Surrogate-model predictions

formula, symmetry, case, theory, result
zinc-blende ZnS, F-43m, nearest-neighbor pair of the zinc vacancy and germanium at a zinc site, ML-HSE06, binding energy evaluated at the valence band's top 0.4 eV
corundum (Al2O3), -, Be at a site normally held by Al paired with Ti occupying one Al site at nearest-neighbour distance, ML-estimated HSE06, "energy lowering upon pairing, Be_Al(-1) + Ti_Al(-1) → Be_Al–Ti_Al(-2) -0.37 eV"
SiO2, -, "diffusing Fe interstitials, q = +3, α-quartz", ML-predicted HSE06, activation energy for migration 0.2 eV
anatase TiO2, I41/amd, Mg-on-Ti substitution with S substituting for O as its nearest neighbour, ML-predicted HSE06, binding energy (positive if they attract) (Mg_Ti(-2) + S_O(+6) → Mg_Ti–S_O(+4)) 2.06 eV